Wherever a method is named below, the value is a machine-learned estimate of what it would give, not a calculation or measurement. Some random noise has been added.

Note that the ML-predicted r2SCAN segregation energy per atom (most stable interface position minus a position inside the semiconductor) for a single P atom replacing Si at an interface site in the Hf2Si/SiGe(001) stack (remark: an idealized interface) is about -1.4 eV.
Applied to Ta at an interstitial site at the junction of Sc5Pb3 and Ge(001) (remark: an idealized interface), ML-predicted r2SCAN gives the segregation energy (minimum dopant energy over interface sites minus its energy within the semiconductor) as -2.7 eV.
This section concerns WIr on SiGe(001) with substitutional Ga on the Si site at the interface (remark: an idealized interface), whose dopant segregation energy (positive if the dopant prefers the semiconductor interior to every interface site) in ML-predicted r2SCAN is about -0.15 eV.
Property: dopant segregation energy; system: one Ag atom in an interstitial position at the Y3Si5/Ge(110) interface (remark: an idealized interface); ML-predicted r2SCAN value: -2.8 eV.
Our ML-predicted r2SCAN estimate of the dopant segregation energy (positive if the dopant prefers the semiconductor interior to every interface site) for a substitutional Sb atom at the Si(001) face beneath a layer of amorphous HfSiO4 (remark: an idealized interface; a learned potential made the glass) is -0.3 eV.
For P substituting for Si in the interfacial region of amorphous Sc2O3/Si3Ge(001) (remark: an idealized interface; a learned potential made the glass), we find the ML-predicted r2SCAN segregation energy (best interface site versus semiconductor bulk, negative values favour pile-up) to be -0.80 eV.
In ML-predicted r2SCAN, the dopant segregation energy (positive if the dopant prefers the semiconductor interior to every interface site) associated with the Mo3Ge/Si(111) interface with one Au atom in an interstitial position (remark: an idealized interface) is about -2.7 eV.
Evaluating the interface segregation energy (referenced to the dopant inside the semiconductor, negative if the best interface site attracts it) for Se on the Si sublattice at the interface of IrO2 on Si(001) (remark: an idealized interface) with ML-predicted r2SCAN gives -2.7 eV.
For reference, the ML-predicted r2SCAN dopant segregation energy (positive if the dopant prefers the semiconductor interior to every interface site) for the La/Si(001) interface with one Na atom in an interstitial position (remark: an idealized interface) is -0.51 eV.
System: the Mn interstitial at the junction of amorphous Al0.6Hf0.4O1.7 and SiGe(001) (remark: an idealized interface; a learned potential made the glass); functional: ML-predicted r2SCAN; best-site segregation energy (interface minus semiconductor interior): -0.16 eV.
In the ML-predicted r2SCAN description of Ga substituting for Si at the interface that Si(111) forms with Mo3Ga (remark: an idealized interface), the interfacial segregation energy (energy at the preferred interface site, taking the semiconductor interior as zero) is about -0.63 eV.
According to ML-predicted r2SCAN, the segregation energy (minimum dopant energy over interface sites minus its energy within the semiconductor) for the N_Si substitutional defect placed at the EuSi2-on-SiGe(001) interface (remark: an idealized interface) equals about -1.26 eV.
The interface segregation energy that ML-predicted r2SCAN assigns to the Fe_i defect at the interface between amorphous HfTiO4 and Si(001) (remark: an idealized interface; a learned potential made the glass) is -0.1 eV.
This section concerns As on the Si sublattice at the amorphous La2O3/Si(001) interface (remark: an idealized interface; a learned potential made the glass), whose interfacial segregation energy in ML-predicted r2SCAN is about -0.2 eV.
For Mg at a site normally held by Si located at the SiGe(110)/Gd boundary (remark: an idealized interface), the ML-predicted r2SCAN segregation energy is -1.4 eV.
Q: What is the ML-predicted r2SCAN segregation energy for Be at a site normally held by Si at the ZrGe (FeB type)/Si(111) interface (remark: an idealized interface)? A: -2.65 eV.
